Estimated by a model fitted to DFT

wurtzite GaN, Ge on Ga's site next to interstitial Ga by surrogate HSE06 (remark: shallow levels aren't counted) => transition level above valence band (+2/0) 2.9 eV